# Machine-learning estimates (not simulated directly)

Q: What does ML-HSE06 give for Sr2ErBiO6 (space group C2/m) (remark: 4f levels left out)?
A: The predicted bandgap energy is 3.7 eV.

Task: estimate the ML model of a dielectric-dependent hybrid with spin–orbit coupling result for the interface of SrZrO$_3$ with SrSn$_{0.75}$Zr$_{0.25}$O$_3$, coherently strained to (001)-oriented Ba$_{0.5}$Sr$_{0.5}$Hf$_{0.75}$Ti$_{0.25}$O$_3$ (remark: this method failed a lab check).
Answer: band offset VBM(SrZrO$_3$) − VBM(SrZr$_{0.25}$Sn$_{0.75}$O$_3$) 0.1 eV

Q: What does an ML model of a learned potential give for amorphous germanium-antimony-sulfur (50 at.% Ge, 17 at.% Sb and 33 at.% S)?
A: The mass per unit volume is 4.4 g/cm³.

Q: What does ML-r2SCAN give for amorphous Sr37In34Zr29 oxide (remark: a learned potential made the glass)?
A: The low-frequency dielectric constant is 16.

Q: What does an ML model of a learned potential give for amorphous Ta-doped SiO$_2$ (17 cation % Ta)?
A: The mass per unit volume is 3.0 g/cm³.

Task: estimate the ML-r2SCAN result for Ca12CuGe3RhO8 (space group P1).
Answer: average electron effective mass 1.1 m₀

Q: What does ML-r2SCAN+U give for Co$_3$La$_2$SrO$_9$ (space group C2/c, #15)?
A: The shear modulus is 81 GPa.

Task: estimate the ML-r2SCAN result for AlBeY$_3$S$_7$ (space group P6$_3$, #173) (remark: without LO-TO splitting).
Answer: highest phonon wavenumber at q = 0 (without LO–TO splitting) 560 cm-1